Neural-network predictions for real and hypothetical materials (not simulated directly):

With ML-r²SCAN, we obtain for Ni2PdZn3Zr3 [P-62m, no. 189] a G-modulus of 47 GPa.

With ML-r2SCAN+U+rVV10, we obtain for TlZnVF6 [Imma] a CBM effective mass of 18 mₑ.